Surrogate-model predictions

[ML-predicted r2SCAN+rVV10] CuInSe₂(110) on KTbS₂(101̄4): work of separation (WoS) = 0.5 J/m^2
[ML-predicted r2SCAN+rVV10] SrGa₄(101) on SnSb₂Te₄(0001) (remark: this method failed a lab check: work of separation): work of separation (WoS) = 0.8 J/m^2
[ML-predicted r2SCAN+rVV10] P-4m2 CdZnTe2(112) [zincblende (110)] on P-3m1 MgCl2(0001): work of separation (WoS) = 0.1 J/m^2
[ML-predicted r2SCAN+rVV10] TiAlN₂(001) [rock salt (100)] on Ba₂ZrO₄(110) (remark: this method failed a lab check: work of separation): work of separation (WoS) = 1.3 J/m^2
[ML-predicted r2SCAN+rVV10] Pm(0001) on rhombohedral GeTe(112̄0) (remark: this method failed a lab check: work of separation): work of separation (WoS) = 2.1 J/m^2
[ML-predicted r2SCAN+rVV10] NbTe₂(101̄) on CaMg₂Sb₂(101̄1) (remark: this method failed a lab check: work of separation): work of separation (WoS) = 0.3 J/m^2
[ML-predicted r2SCAN+rVV10] Nb(110) on ScPO₄(110) (remark: this method failed a lab check: work of separation): work of separation (WoS) = 1.4 J/m^2
[ML-predicted r2SCAN+rVV10] P41212 SiO2(101) on R-3m MgAl2Se4(0001): work of separation (WoS) = 1 J/m^2
[ML-predicted r2SCAN+rVV10] Ce(001)/NbC(001) (remark: this method has passed no lab check, and failed one on pairs that react): interfacial cleavage energy = 2.4 J/m^2
[ML-predicted r2SCAN+rVV10] SrSi₆N₈(110) on KCl(100): work of separation (WoS) = 0.5 J/m^2
[ML-predicted r2SCAN+rVV10] SrRuO₃(100) on HoMg(110): work of separation (WoS) = 4.4 J/m^2
[ML-predicted r2SCAN+rVV10] Nb₃Ge(111) on RbSmS₂(0001) (remark: this method failed a lab check: work of separation): work of separation (WoS) = 0.4 J/m^2
[ML-predicted r2SCAN+rVV10] V(100) on CoGa₃(001): work of separation (WoS) = 4.1 J/m^2
[ML-predicted r2SCAN+rVV10] PtAl(111) on PtSi(100): work of separation (WoS) = 3.6 J/m^2
[ML-predicted r2SCAN+rVV10] B₁₃C₂(0001) on MgB₉N(0001) (remark: this method failed a lab check: work of separation): work of separation (WoS) = 4.5 J/m^2
[ML-predicted r2SCAN+rVV10] Nb(110)/α-cristobalite-type SiO₂(001) (remark: this method failed a lab check: a work of adhesion's change between two substrates): interfacial cleavage energy = 2.9 J/m^2
[ML-predicted r2SCAN+rVV10] MgSe₂(100) on BiF₃(010): work of separation (WoS) = 0.7 J/m^2
[ML-predicted r2SCAN+rVV10] LiBr(100) on Cs₂PtC₂(101̄0): work of separation (WoS) = 0.2 J/m^2
[ML-predicted r2SCAN+rVV10] P-6m2 ZrTe(10-10) on P63/mcm Sc5Si3(10-10): work of separation (WoS) = 1.6 J/m^2
[ML-predicted r2SCAN+rVV10] MoSi₂(110) on TlInS₂(0001) (remark: this method failed a lab check: work of separation): work of separation (WoS) = 0.9 J/m^2
[ML-predicted r2SCAN+rVV10] Cu₃VS₄(110) on Ho₂O₃(110): work of separation (WoS) = 1 J/m^2
[ML-predicted r2SCAN+rVV10] Ga(010)/α-cristobalite-type SiO₂(101) (remark: this method failed a lab check: a work of adhesion's change between two substrates): interfacial cleavage energy = 0.2 J/m^2
[ML-predicted r2SCAN+rVV10] cubic C(110) on V₂MoO₈(010): work of separation (WoS) = 1.8 J/m^2
[ML-predicted r2SCAN+rVV10] Cmcm LaRh(111) on R-3m PtCoO2(0001): work of separation (WoS) = 4.7 J/m^2
[ML-predicted r2SCAN+rVV10] P63/mmc Cd(10-10) on R3m BaTiO3(11-20) (remark: this method failed a lab check: work of separation): work of separation (WoS) = 0.7 J/m^2
[ML-predicted r2SCAN+rVV10] cubic ZnS(110) on LiAlGe(110): work of separation (WoS) = 0.7 J/m^2
[ML-predicted r2SCAN+rVV10] Pm-3m Ti3InN(100) on Pm-3m MgAu(110): work of separation (WoS) = 2.1 J/m^2
[ML-predicted r2SCAN+rVV10] Sr(001)/Ti-ended Ti₂SC(0001) (remark: this method has passed no lab check, and failed one on pairs that react): interfacial cleavage energy = 1.6 J/m^2
[ML-predicted r2SCAN+rVV10] Fd-3m Bi2Ir2O7(100) on Cmcm Nb2B3(010): work of separation (WoS) = 4.1 J/m^2
[ML-predicted r2SCAN+rVV10] ScGe₂(010) on Mo₂GaC(0001): work of separation (WoS) = 4.5 J/m^2
[ML-predicted r2SCAN+rVV10] YRh₂(111) on Sm(0001): work of separation (WoS) = 3 J/m^2
[ML-predicted r2SCAN+rVV10] P-31m Ta2N(10-10) on Pnma SrCO3(101) (remark: this method failed a lab check: work of separation): work of separation (WoS) = 1.3 J/m^2